Estimates for ideal, clean interfaces

surrogate r2SCAN+rVV10 predicts that cubic silicon (111) on top of tetragonal Sr2ZnN2 (001) has a work per unit area to separate the interface into two free surfaces of 0.96 J m-2.
surrogate r2SCAN+rVV10 predicts that tellurium dioxide (101) with a nickel monoaluminide (110) overlayer (remark: this method failed a lab check: a work of adhesion's change between two substrates) has a reversible work per unit area to separate the interface into two free surfaces of 0.88 J m-2.
surrogate r2SCAN+rVV10 predicts that rhombohedral cadmium chloride (0001) on top of cubic indium antimonide (110) has a work per unit area to separate the interface into two free surfaces of 0.15 J m-2.
surrogate r2SCAN+rVV10 gives cubic ruthenium aluminide (111) on top of bcc chromium (100) a work per unit area to separate the interface into two free surfaces of 4.99 J m-2.
surrogate r2SCAN+rVV10 gives P-6m2 NbN(10-11) on Cmm2 V2MoO8(010) (remark: this method failed a lab check: work of separation) a work per unit area to separate the interface into two free surfaces of 4.15 J m-2.
surrogate r2SCAN+rVV10 gives β′-TaRu (101) on top of cubic barium fluoride (110) (remark: this method failed a lab check: work of separation) a work per unit area to separate the interface into two free surfaces of 1.54 J m-2.
surrogate r2SCAN+rVV10 predicts that P-6m2 WN(0001) on I4/mmm Ca2ZnN2(001) (remark: this method failed a lab check: work of separation) has a work per unit area to separate the interface into two free surfaces of 2.17 J m-2.
surrogate r2SCAN+rVV10 gives Pm-3m Ni3Si(100) on R-3m NaLuS2(10-14) (remark: this method failed a lab check: work of separation) a work per unit area to separate the interface into two free surfaces of 1.86 J m-2.
surrogate r2SCAN+rVV10 predicts that cubic PdCu3 (111) on top of indium monoselenide (0001) (P63/mmc) (remark: this method failed a lab check: work of separation) has a work per unit area to separate the interface into two free surfaces of 0.9 J m-2.
surrogate r2SCAN+rVV10 gives hexagonal aluminum diboride (0001) on top of α-SrTa2O6 (001) (remark: this method failed a lab check: work of separation) a work per unit area to separate the interface into two free surfaces of 1.24 J m-2.
surrogate r2SCAN+rVV10 gives Ta-terminated Ta2AlC (0001) with a CuZn (110) overlayer (remark: this method has passed no lab check, and failed one on pairs that react) a reversible work per unit area to separate the interface into two free surfaces of 3.95 J m-2.
surrogate r2SCAN+rVV10 gives hexagonal Hf5Si3 (10-10) on top of cubic potassium nickel trifluoride (100) (remark: this method failed a lab check: work of separation) a work per unit area to separate the interface into two free surfaces of 1.49 J m-2.
surrogate r2SCAN+rVV10 gives CsCl-type TbZn (111) on top of hexagonal perovskite Ba5Ta4O15 (0001) (remark: this method failed a lab check: work of separation) a work per unit area to separate the interface into two free surfaces of 1.76 J m-2.
surrogate r2SCAN+rVV10 predicts that tetragonal praseodymium oxytelluride (103) on top of cubic gadolinium gallium garnet (110) has a work per unit area to separate the interface into two free surfaces of 1.48 J m-2.
surrogate r2SCAN+rVV10 predicts that MAX-phase Ti2GaN (0001) on top of hexagonal LaZn5 (0001) has a work per unit area to separate the interface into two free surfaces of 3.87 J m-2.
surrogate r2SCAN+rVV10 predicts that cubic Pd3Sn (110) on top of cubic zinc sulfide (110) (remark: this method failed a lab check: work of separation) has a work per unit area to separate the interface into two free surfaces of 1.51 J m-2.